| Formula | Method | Remark | Electron Schottky barrier [eV] |
|---|---|---|---|
| InGaP₂(110)/Be₅Au interface | ML-r2SCAN with HSE06 band edges | this method failed a lab check | 0.80 |